Surrogate-model predictions

Task: estimate the ML-estimated r2SCAN+rVV10 result for the Na₃Sb(0001) (P6₃/mmc)/GaN(101̄0) (P6₃mc) interface.
Answer: work per unit area to separate the interface into two free surfaces 0.91 J m⁻²

Task: estimate the ML-estimated r2SCAN+rVV10 result for the CoSi₂(110) (Fm3̄m)/AuZn(111) (Pm3̄m) interface.
Answer: work per unit area to separate the interface into two free surfaces 2.26 J m⁻²